These calculated values have been blurred a little, so none is exact

monoclinic HfO2, C substituting for O paired with a S atom occupying an O site by approximate HSE06 (remark: C_O–S_O(+4) may not be converged; a level of C_O–S_O may be missing) -> +4/+2 thermodynamic level (from VBM) 2.44 eV